- Na3Li2Zr3Ti4F12 (P1): ML-r2SCAN+U static dielectric constant 12.7
- melt-quenched amorphous Si–Na–Ti–O (21.6 at.% Si, 11.8 at.% Na, 5.9 at.% Ti and 60.8 at.% O): ML-r2SCAN+rVV10 (remark: a learned potential made the glass) formation energy -2.89 eV/atom
- KTl2PO4 (R3m), (11-20) surface: ML-r2SCAN+rVV10 ionization potential 5.13 eV
- TiS2 (0001)/Mg3Sb2 (10-11) heterostructure: ML-r2SCAN+rVV10 with HSE06 band edges valence offset (film less substrate) -0.47 eV
- K3Mg2ScIrF13 (P321): ML-HSE predicted band gap 4.89 eV
- MgCd7In16Br32 (C2/m), (22-1) surface: ML-r²SCAN surface energy 0.11 J/m2
- melt-quenched amorphous Al–K–O (35.3 at.% Al, 7.8 at.% K and 56.9 at.% O): ML-r2SCAN+rVV10 (remark: a learned potential made the glass) density 2.77 g/cm³
- VIr3 on c-BN(110): ML-r²SCAN interface energy 4.14 J/m²
- Cs2HfSe3 (cesium hafnium selenide) (Cmcm), at 300 kelvin: ML-r2SCAN+rVV10 isotopically pure lattice thermal conductivity 0.56 W/(m K)
- ordered BeTe0.75Se0.25 (P-4m2), arsenic replacing tellurium (As_Te), defect formation energy minimized over growth conditions: ML-r2SCAN with HSE06 band edges (remark: further charges may be stable) formation energy with Fermi level in mid gap 0.01 eV
- H15C7N4 (P-1): ML-HSE predicted band gap 5.08 eV
- melt-quenched amorphous Ge–Al–Si–O (22.8 at.% Ge, 10.5 at.% Al, 1.8 at.% Si and 64.9 at.% O): ML-r2SCAN+rVV10 (remark: a learned potential made the glass) Young's modulus 66 GPa
- Si (110) covered by Nb3Ga: ML-r2SCAN with HSE06 band edges (remark: this method failed a lab check) electron barrier 0.33 eV
- Mn2TiTe4 (manganese titanium telluride) (P-4m2): ML-GGA-PBEsol formation energy -0.19 eV/atom
- Fm-3m ScS(100) on I-4 ZnAl2Se4(001), fit 2: ML-r2SCAN+rVV10 (remark: this method failed a lab check) work of separation 0.84 J/m²
- F-43m TiPtGe(110) on Fm-3m KBr(110): ML-r2SCAN+rVV10 (remark: this method failed a lab check) work of separation 0.77 J/m²
- Na2O (111) (antifluorite structure)–Ta (110) interface: ML-r2SCAN+rVV10 (remark: this method failed a lab check) work of separation 0.59 J/m²
- Y14Zn3P3Pd10 (P3m1): ML-r²SCAN bulk modulus 87 GPa
- Rh2P (100)/WSe2 (0001) interface: ML-r2SCAN+rVV10 with HSE06 band edges (remark: this method failed a lab check) electron barrier 0.61 eV
- KYSe4 (potassium yttrium selenide) (P4/nbm): ML-r2SCAN+rVV10 (remark: without LO-TO splitting) highest zone-center phonon 265 cm-1
- HgV2O6 (mercury vanadium oxide) (Pbcn), neutral missing mercury atom (Va_Hg), Hg-rich conditions: ML-r²SCAN formation energy 3.81 eV
- Li2MgCl4 (Imma), (100) surface: ML-r2SCAN+rVV10 ionization potential 7.73 eV
- melt-quenched amorphous GeSiAsTe (atomic ratio Ge:Si:As:Te = 12:8:42:38): an ML model of a learned potential density 4.88 g/cm³
- MgTiF6 (magnesium titanium fluoride) (R-3): ML-r2SCAN+U (remark: without LO-TO splitting) highest zone-center phonon 661 cm-1
- MgMn8Ga8Ni7 (R3m): ML-r²SCAN plasma frequency 3.99 eV
- melt-quenched amorphous AsSbTeSe (atomic ratio As:Sb:Te:Se = 11:18:10:61): an ML model of a learned potential density 4.90 g/cm³
- BiCl3 (2L): ML-r2SCAN+rVV10 (remark: this method failed a lab check) work of separation 0.192 J/m²
- TbFe2Si2 (terbium iron silicide) (I4/mmm): ML-r²SCAN resistivity at 300 K 17.8 μΩ cm
- K2CrSe2S (C2/c): ML-r2SCAN+rVV10 hole mass 2.01 m_e
- Tb-Al-Ga-Os compound TbAl2GaOs (Cmm2): ML-r²SCAN formation energy -0.56 eV/atom
- C10H10Cl2HgN6O2 (P-1): ML-r2SCAN+rVV10 bulk modulus 16.1 GPa
- I4/mcm Ta2Ni(101) on Fm-3m Al(110): ML-r2SCAN+rVV10 (remark: this method failed a lab check) work of separation 4.19 J/m²